Compound; Space group; Case; Theory; Remark; Result
Nb₅B₆(010)/Ga₂AsP(100) [zincblende (110)] stack; -; -; ML-r2SCAN+rVV10; this method failed a lab check; work per unit area to separate the interface into two free surfaces 3.12 J/m^2
melt-quenched amorphous Si₂₇.₈Sr₈.₃O₆₃.₉; -; -; ML-HSE06; a learned potential made the glass; estimated electronic gap counting tail states 5.41 eV
NaSi₂N₃; Cmc2₁; silicon on the nitrogen site; ML-r2SCAN with HSE06 band edges; further charges may be stable; ε(+/0) − Ev 1.70 eV
Be₂BrCl₃; Cm; -; ML-r2SCAN+rVV10; -; electron effective mass m* 0.51 m₀